Surrogate-model predictions

## HfB$_{2}$(10-11) on a BeO(11-20) substrate
surrogate r2SCAN+rVV10 results
remark: this method failed a lab check: work of separation
interfacial work of separation: 0.77 J/m2

## TaRu(101) on a SnS(100) substrate
surrogate r2SCAN+rVV10 results
remark: this method failed a lab check: work of separation
interfacial work of separation: 1.99 J/m2

## CoSi(110) on a ScAlO$_{3}$(100) substrate
surrogate r2SCAN+rVV10 results
remark: this method failed a lab check: work of separation
interfacial work of separation: 1.3 J/m2

## Ta(110) on a Pd$_{2}$B(101) substrate
surrogate r2SCAN+rVV10 results
interfacial work of separation: 4.58 J/m2

## GaAs(100) on a Cu$_{3}$TaTe$_{4}$(100) substrate
surrogate r2SCAN+rVV10 results
interfacial work of separation: 0.84 J/m2

## WTe$_{2}$(001) on a LaH$_{2}$(110) substrate
surrogate r2SCAN+rVV10 results
interfacial work of separation: 0.99 J/m2

## Cu(110) on an In$_{4}$Se$_{3}$(010) substrate
surrogate r2SCAN+rVV10 results
remark: this method failed a lab check: work of separation
interfacial work of separation: 1.12 J/m2

## Zn(0001) on a LiBr(100) substrate
surrogate r2SCAN+rVV10 results
remark: this method failed a lab check: work of separation
interfacial work of separation: 0.32 J/m2

## Sb(0001) on MgF2(101) (rutile structure)
surrogate r2SCAN+rVV10 results
remark: this method failed a lab check: a work of adhesion's change between two substrates
interfacial work of separation: 0.24 J/m2

## TbN(100) on a CdSnAs$_{2}$(110) substrate
surrogate r2SCAN+rVV10 results
interfacial work of separation: 0.75 J/m2

## PtGe$_{2}$(110) on a Pt(111) substrate
surrogate r2SCAN+rVV10 results
interfacial work of separation: 3.2 J/m2

## ScGe(001) on a PrPt$_{2}$(100) substrate
surrogate r2SCAN+rVV10 results
interfacial work of separation: 2.72 J/m2